Calculated results with some random noise added

Compound; Symmetry; System; Theory; Remark; Result
monoclinic ZrO2; P21/c; La on Zr's site next to Nb on Zr's site; approximate HSE06 hybrid DFT; the host may rearrange around La_Zr–Nb_Zr(+2); (2+/+) double donor level below the conduction band 5.13 eV
sphalerite (ZnS); -; complex of Ag at the Zn position and Al at the Zn position; approximate HSE06 hybrid DFT; -; (+/0) donor level below the conduction band 3.03 eV
monoclinic HfO2; P21/c; Al on Hf's site next to Sc on Hf's site; approximate HSE06 hybrid DFT; the host may rearrange around Al_Hf–Sc_Hf(0); (0/2−) transition level below the conduction band 4.13 eV
hafnium zirconium oxide (HfZrO₄); Pc; complex of W at the Hf position and a missing O atom, an ordered alloy; approximate HSE06 hybrid DFT; -; (2+/+) double donor level below the conduction band 2.53 eV
alpha-Al₂O₃; R3̄c; complex of Ca at the Al position and a missing O atom; approximate HSE06 hybrid DFT; -; (+/0) donor level below the conduction band 3.98 eV
quartz (SiO₂); P3₂21; complex of C at the Si position and an interstitial F atom; approximate HSE06 hybrid DFT; "C_Si–F_i(0) can rearrange into a lower defect; C_Si–F_i can rearrange into a lower defect"; (0/2−) transition level below the conduction band 1.98 eV
wurtzite AlN; P6₃mc; complex of a missing N atom and an interstitial H atom; approximate HSE06 hybrid DFT; the atom fills the vacancy; (2+/0) transition level below the conduction band 2.73 eV
4H-SiC; P6₃mc; missing C atom; approximate HSE06 hybrid DFT; -; (−/2−) double acceptor level below the conduction band 0.18 eV
BN; F4̄3m; complex of C at the N position and C at the N position; approximate HSE06 hybrid DFT; -; (0/−) acceptor level below the conduction band 4.25 eV
monoclinic Ga₂O₃; -; complex of Mg at the Ga position and N at the O position; approximate HSE06 hybrid DFT; "Mg_Ga–N_O(+1) is lower with its parts further apart; Mg_Ga–N_O(+1) has rearranged away from the named sites; the host may rearrange around Mg_Ga–N_O(+1)"; (3+/+) transition level below the conduction band 2.76 eV
zinc blende GaAs; F4̄3m; complex of an As antisite on the Ga site and Mg at the Ga position; approximate HSE06 hybrid DFT; -; (+/0) donor level below the conduction band 0.7 eV
cubic Y₂O₃; Ia3̄; complex of Ge at the Y position and Si at the Y position; approximate HSE06 hybrid DFT; -; (3+/2+) triple donor level below the conduction band 4.95 eV